{"formula": "non-crystalline Al₀.₆₇Nb₀.₃₃O₁.₈₃", "xc": "ML-DFT (r2SCAN)", "remark": "a learned potential made the glass", "dielectric constant κ (static)": 13.0}
{"formula": "non-crystalline SiTiMgOxNy (Si:Ti:Mg = 70:23:7, O:N = 89:11)", "xc": "ML-DFT (r2SCAN)", "remark": "a learned potential made the glass", "dielectric constant κ (static)": 6.99}
{"formula": "non-crystalline Al₀.₆B₀.₂₃Si₀.₀₉Ca₀.₀₈O₁.₅₀₅", "xc": "ML-DFT (r2SCAN)", "remark": "a learned potential made the glass", "dielectric constant κ (static)": 7.11}
{"formula": "non-crystalline Y₀.₅Ta₀.₂₉Mg₀.₂₁O₁.₆₈₅", "xc": "ML-DFT (r2SCAN)", "remark": "a learned potential made the glass", "dielectric constant κ (static)": 18.5}
{"formula": "amorphous Hf68Al28Zr4 oxide", "xc": "ML-DFT (r2SCAN)", "remark": "a learned potential made the glass", "dielectric constant κ (static)": 16.7}
{"formula": "non-crystalline Ag₂₉S₁₁Se₃₀Si₃₀", "xc": "ML-DFT (r2SCAN)", "remark": "a learned potential made the glass", "dielectric constant κ (static)": 14.2}
{"formula": "amorphous Hf60S24Zr12La4 oxide", "xc": "ML-DFT (r2SCAN)", "remark": "a learned potential made the glass", "dielectric constant κ (static)": 14.7}
{"formula": "non-crystalline Si₀.₅₈Ti₀.₃₃B₀.₀₉O₁.₉₅₅", "xc": "ML-DFT (r2SCAN)", "remark": "a learned potential made the glass", "dielectric constant κ (static)": 6.64}
{"formula": "non-crystalline SiTiOxNy (Si:Ti = 79:21, O:N = 93:7)", "xc": "ML-DFT (r2SCAN)", "remark": "a learned potential made the glass", "dielectric constant κ (static)": 5.65}
{"formula": "non-crystalline SiHfAlOxNy (Si:Hf:Al = 41:37:22, O:N = 50:50)", "xc": "ML-DFT (r2SCAN)", "remark": "a learned potential made the glass", "dielectric constant κ (static)": 13.0}
{"formula": "non-crystalline In₀.₅₄Te₀.₃₁Ga₀.₁₅O₁.₆₅₅", "xc": "ML-DFT (r2SCAN)", "remark": "a learned potential made the glass", "dielectric constant κ (static)": 15.9}
{"formula": "non-crystalline Al₀.₅₃Zr₀.₃₄Ti₀.₁₃O₁.₇₃₅", "xc": "ML-DFT (r2SCAN)", "remark": "a learned potential made the glass", "dielectric constant κ (static)": 15.7}
{"formula": "amorphous Zr39Ti24Hf22Y15 oxide", "xc": "ML-DFT (r2SCAN)", "remark": "a learned potential made the glass", "dielectric constant κ (static)": 22.9}
{"formula": "non-crystalline GaGeOxNy (Ga:Ge = 68:32, O:N = 52:48)", "xc": "ML-DFT (r2SCAN)", "remark": "a learned potential made the glass", "dielectric constant κ (static)": 11.7}
{"formula": "non-crystalline Sn₀.₅₁Ga₀.₃₈Ge₀.₁₁O₁.₈₁", "xc": "ML-DFT (r2SCAN)", "remark": "a learned potential made the glass", "dielectric constant κ (static)": 13.0}
{"formula": "amorphous Ge31Pb27Si30Se12", "xc": "ML-DFT (r2SCAN)", "remark": "a learned potential made the glass", "dielectric constant κ (static)": 24.6}
{"formula": "non-crystalline Sn₀.₇₅Ge₀.₂₅O₂", "xc": "ML-DFT (r2SCAN)", "remark": "a learned potential made the glass", "dielectric constant κ (static)": 13.3}
{"formula": "non-crystalline Te₀.₈₈P₀.₁₂O₂.₀₆", "xc": "ML-DFT (r2SCAN)", "remark": "a learned potential made the glass", "dielectric constant κ (static)": 22.1}
{"formula": "amorphous Hf56In38Zn6 oxide", "xc": "ML-DFT (r2SCAN)", "remark": "a learned potential made the glass", "dielectric constant κ (static)": 18.0}
{"formula": "non-crystalline Ge₀.₇₂Ti₀.₁₉Si₀.₀₉O₂", "xc": "ML-DFT (r2SCAN)", "remark": "a learned potential made the glass", "dielectric constant κ (static)": 6.73}
{"formula": "amorphous Ta48Sc29La13Al10 oxide", "xc": "ML-DFT (r2SCAN)", "remark": "a learned potential made the glass", "dielectric constant κ (static)": 19.2}
{"formula": "non-crystalline HfZrMgOxNy (Hf:Zr:Mg = 88:6:6, O:N = 17:83)", "xc": "ML-DFT (r2SCAN)", "remark": "a learned potential made the glass", "dielectric constant κ (static)": 26.0}
{"formula": "non-crystalline Sn₀.₄In₀.₃₇Si₀.₂₃O₁.₈₁₅", "xc": "ML-DFT (r2SCAN)", "remark": "a learned potential made the glass", "dielectric constant κ (static)": 12.5}
{"formula": "amorphous Ta47Ge27Ti26 oxide", "xc": "ML-DFT (r2SCAN)", "remark": "a learned potential made the glass", "dielectric constant κ (static)": 15.6}